Learned estimates of DFT results for possibly hypothetical materials (not calculations)

At the ML-DFT-r2SCAN level, Y<sub>6</sub>BGe<sub>2</sub> (P-62m) shows an ω<sub>p</sub> of 1.81 eV.
At the ML-DFT-r2SCAN level, La12Ni6Ge (Im-3) shows an ω<sub>p</sub> of 1.99 eV.
At the ML-DFT-r2SCAN level, Ag<sub>2</sub>Ca<sub>8</sub>Sr (C2/m) shows an ω<sub>p</sub> of 2.78 eV.
At the ML-DFT-r2SCAN level, InMoRh<sub>2</sub> (P4/mmm) shows an ω<sub>p</sub> of 5.65 eV.
According to ML-DFT-r2SCAN, TiAu5Zn4 (Pmmm) has an ω<sub>p</sub> of 5.75 eV.
At the ML-DFT-r2SCAN level, Mn2FeSi (F-43m) shows an ω<sub>p</sub> of 1.80 eV.
At the ML-DFT-r2SCAN level, CaZr<sub>4</sub>Sb<sub>2</sub>Pt<sub>2</sub>Rh (R3m) shows an ω<sub>p</sub> of 2.26 eV.
According to ML-DFT-r2SCAN, In<sub>9</sub>ZnSb<sub>6</sub> (P-6m2) has an ω<sub>p</sub> of 3.09 eV.
At the ML-DFT-r2SCAN level, NiAg3Ga2 (Cmmm) shows an ω<sub>p</sub> of 6.38 eV.
According to ML-r²SCAN+rVV10, ZrAgTe<sub>2</sub> (Amm2) has an ω<sub>p</sub> of 3.18 eV.
At the ML-DFT-r2SCAN level, SnSc<sub>8</sub>Ge<sub>2</sub>S<sub>3</sub>N<sub>6</sub>F<sub>4</sub> (Amm2) shows an ω<sub>p</sub> of 2.66 eV.
According to ML-DFT-r2SCAN, ZnCo<sub>4</sub>Ge<sub>2</sub> (R-3m) has an ω<sub>p</sub> of 4.02 eV.
At the ML-DFT-r2SCAN level, SnCdTb (P6<sub>3</sub>/mmc) shows an ω<sub>p</sub> of 2.32 eV.
At the ML-DFT-r2SCAN level, Pd<sub>3</sub>ScZr<sub>3</sub> (Fmmm) shows an ω<sub>p</sub> of 3.02 eV.
At the ML-DFT-r2SCAN level, Co<sub>2</sub>BaSi<sub>2</sub> (I4/mmm) shows a Drude plasma frequency calculated with r2SCAN of 3.16 eV.
At the ML-DFT-r2SCAN level, CaTa4Pt5 (P4/mmm) shows an ω<sub>p</sub> of 5.09 eV.